According to ML-r²SCAN+rVV10, amorphous Ga7In5Te88 (remark: a learned potential made the glass) has a mass density (ρ) of 5.68 g/cm³. At the ML-r²SCAN+rVV10 level, amorphous Si-Zr-B-O-N (cation ratio Si:Zr:B = 81:10:9, N/(N+O) = 0.12) (remark: a learned potential made the glass) shows a mass density (ρ) of 2.55 g/cm³. At the ML-r²SCAN+rVV10 level, amorphous In–Ge–Te (29 at.% In, 25 at.% Ge and 46 at.% Te) (remark: a learned potential made the glass) shows a mass density (ρ) of 5.77 g/cm³. At the ML-r²SCAN+rVV10 level, amorphous Ge75Si25 oxide (remark: a learned potential made the glass) shows a mass density (ρ) of 3.27 g/cm³. According to ML-r²SCAN+rVV10, amorphous Ta40Ti25W20Zr15 oxide (remark: a learned potential made the glass) has a mass density (ρ) of 6.12 g/cm³. At the ML-r²SCAN+rVV10 level, amorphous Sn<sub>0.46</sub>B<sub>0.31</sub>Ga<sub>0.23</sub>O<sub>x</sub> (remark: a learned potential made the glass) shows a mass density (ρ) of 5.21 g/cm³. At the ML-r²SCAN+rVV10 level, amorphous Ti–Ge–Si (67 at.% Ti, 20 at.% Ge and 13 at.% Si) (remark: a learned potential made the glass) shows a mass density (ρ) of 4.87 g/cm³. At the ML-r²SCAN+rVV10 level, amorphous silicon hafnium oxide (Hf/(Si+Hf) = 0.15) (remark: a learned potential made the glass) shows a mass density (ρ) of 3.07 g/cm³. At the ML-r²SCAN+rVV10 level, amorphous Ge62As31Se7 (remark: a learned potential made the glass) shows a mass density (ρ) of 5.11 g/cm³. According to ML-r²SCAN+rVV10, amorphous Ba90Nb10 oxide (remark: a learned potential made the glass) has a mass density (ρ) of 5.44 g/cm³. According to ML-r²SCAN+rVV10, amorphous B<sub>0.66</sub>P<sub>0.34</sub>O<sub>x</sub> (remark: a learned potential made the glass) has a mass density (ρ) of 2.23 g/cm³. At the ML-r²SCAN+rVV10 level, amorphous Si53B24Fe23 oxide (remark: a learned potential made the glass) shows a mass density (ρ) of 2.57 g/cm³. At the ML-r²SCAN+rVV10 level, amorphous BHfO<sub>x</sub> (B:Hf = 77:23) (remark: a learned potential made the glass) shows a mass density (ρ) of 3.87 g/cm³. At the ML-r²SCAN+rVV10 level, amorphous Ge–As–Se (50 at.% Ge, 15 at.% As and 35 at.% Se) (remark: a learned potential made the glass) shows a mass density (ρ) of 4.86 g/cm³. According to ML-r²SCAN+rVV10, amorphous Si59La38Ta3 oxide (remark: a learned potential made the glass) has a mass density (ρ) of 4.28 g/cm³. According to ML-r²SCAN+rVV10, amorphous YGeO<sub>x</sub> (Y:Ge = 95:5) (remark: a learned potential made the glass) has a mass density (ρ) of 5.09 g/cm³. According to ML-r²SCAN+rVV10, amorphous tin gallium indium oxide (Sn<sub>0.76</sub>Ga<sub>0.2</sub>In<sub>0.04</sub>O<sub>1.88</sub>) (remark: a learned potential made the glass) has a mass density (ρ) of 6.41 g/cm³. At the ML-r²SCAN+rVV10 level, amorphous Al45Zr32S23 oxide (remark: a learned potential made the glass) shows a mass density (ρ) of 3.77 g/cm³. At the ML-r²SCAN+rVV10 level, amorphous Te<sub>0.61</sub>Bi<sub>0.26</sub>Si<sub>0.07</sub>Hf<sub>0.06</sub>O<sub>x</sub> (remark: a learned potential made the glass) shows a mass density (ρ) of 6.35 g/cm³. According to ML-r²SCAN+rVV10, amorphous Fe79In21 oxide (remark: a learned potential made the glass) has a mass density (ρ) of 5.69 g/cm³. At the ML-r²SCAN+rVV10 level, amorphous Hf<sub>0.65</sub>Ta<sub>0.35</sub>O<sub>x</sub> (remark: a learned potential made the glass) shows a mass density (ρ) of 8.92 g/cm³. According to ML-r²SCAN+rVV10, amorphous Sb58Sr26Ti16 oxide (remark: a learned potential made the glass) has a mass density (ρ) of 5.16 g/cm³. According to ML-r²SCAN+rVV10, amorphous TiYO<sub>x</sub> (Ti:Y = 89:11) (remark: a learned potential made the glass) has a mass density (ρ) of 4.11 g/cm³. At the ML-r²SCAN+rVV10 level, amorphous zirconium silicon oxide (Si/(Zr+Si) = 0.24) (remark: a learned potential made the glass) shows a mass density (ρ) of 4.73 g/cm³. At the ML-r²SCAN+rVV10 level, amorphous HfZrSiO<sub>x</sub> (Hf:Zr:Si = 68:17:15) (remark: a learned potential made the glass) shows a mass density (ρ) of 7.74 g/cm³. At the ML-r²SCAN+rVV10 level, amorphous Al-P-O-N (cation ratio Al:P = 89:11, N/(N+O) = 0.48) (remark: a learned potential made the glass) shows a mass density (ρ) of 3.09 g/cm³. At the ML-r2SCAN meta-GGA level, amorphous Ni21Ti23Cu45P11 (remark: a learned potential made the glass) shows a mass density (ρ) of 7.30 g/cm³. At the ML-r2SCAN meta-GGA level, amorphous Cu–N (72 at.% Cu and 28 at.% N) (remark: a learned potential made the glass) shows a mass density (ρ) of 6.20 g/cm³. At the ML-r²SCAN+rVV10 level, amorphous Ga75Ti25 oxide (remark: a learned potential made the glass) shows a mass density (ρ) of 4.82 g/cm³. At the ML-r²SCAN+rVV10 level, amorphous Si64Al36 oxynitride with 82% N (remark: a learned potential made the glass) shows a mass density (ρ) of 3.04 g/cm³. At the ML-r²SCAN+rVV10 level, amorphous Sn<sub>0.61</sub>Bi<sub>0.39</sub>O<sub>x</sub> (remark: a learned potential made the glass) shows a mass density (ρ) of 7.34 g/cm³. At the ML-r²SCAN+rVV10 level, amorphous Si<sub>0.58</sub>La<sub>0.18</sub>Y<sub>0.15</sub>B<sub>0.09</sub>O<sub>x</sub> (remark: a learned potential made the glass) shows a mass density (ρ) of 3.64 g/cm³.